Surrogate-model predictions for possibly hypothetical materials (not simulated directly).

ML-r²SCAN+rVV10 run on non-crystalline As₁₀Se₇₄Ta₁₆ (remark: a learned potential made the glass) finished: E-modulus = 20.2 GPa
ML-r²SCAN run on a-B₁₅Co₁₅Fe₇₀ (remark: a learned potential made the glass; the modulus is about 15% above a fully relaxed glass's) finished: E-modulus = 166 GPa
ML-r²SCAN+rVV10 run on non-crystalline SiMgAlZrOxNy (Si:Mg:Al:Zr = 36:30:18:16, O:N = 56:44) (remark: a learned potential made the glass) finished: E-modulus = 148 GPa
ML-r²SCAN run on a-Co₄₇Cr₈Fe₃₁Li₁₄ (remark: a learned potential made the glass; the modulus is about 15% above a fully relaxed glass's) finished: E-modulus = 121 GPa
ML-r²SCAN+rVV10 run on non-crystalline Pb₀.₅₅Al₀.₄₅O₁.₂₂₅ (remark: a learned potential made the glass) finished: E-modulus = 48.3 GPa
ML-r²SCAN run on a-Fe₁₃P₁₆Pd₇₁ (remark: a learned potential made the glass; the modulus is about 15% above a fully relaxed glass's) finished: E-modulus = 83 GPa
ML-r²SCAN+rVV10 run on non-crystalline Ge₁₁S₃₄Se₅₅ (remark: a learned potential made the glass) finished: E-modulus = 11.1 GPa
ML-r²SCAN+rVV10 run on amorphous Si81Sr13Ti6 oxide (remark: a learned potential made the glass) finished: E-modulus = 62 GPa
ML-r²SCAN+rVV10 run on amorphous Si48Pt25Mg19Y8 oxynitride with 47% N (remark: a learned potential made the glass) finished: E-modulus = 132 GPa
ML-r²SCAN+rVV10 run on non-crystalline Ti₀.₈₇Zr₀.₁₃O₂ (remark: a learned potential made the glass) finished: E-modulus = 127 GPa
ML-r²SCAN+rVV10 run on non-crystalline Ge₄₇Se₂₉Si₁₀Te₁₄ (remark: a learned potential made the glass) finished: E-modulus = 36.0 GPa
ML-r²SCAN+rVV10 run on non-crystalline Bi₂₂Ge₃₁Mg₂₃Se₂₄ (remark: a learned potential made the glass) finished: E-modulus = 44.6 GPa
ML-r²SCAN+rVV10 run on non-crystalline Ta₀.₅₈Mg₀.₂₂Hf₀.₁₅Si₀.₀₅O₂.₀₇ (remark: a learned potential made the glass) finished: E-modulus = 105 GPa
ML-r²SCAN+rVV10 run on non-crystalline Ge₃₁In₁₁Sb₁₇Te₄₁ (remark: a learned potential made the glass) finished: E-modulus = 31.3 GPa
ML-r²SCAN run on amorphous Mo63Fe31N6 (remark: a learned potential made the glass; the modulus is about 15% above a fully relaxed glass's) finished: E-modulus = 164 GPa
ML-r²SCAN+rVV10 run on non-crystalline SiAlZrOxNy (Si:Al:Zr = 60:22:18, O:N = 60:40) (remark: a learned potential made the glass) finished: E-modulus = 146 GPa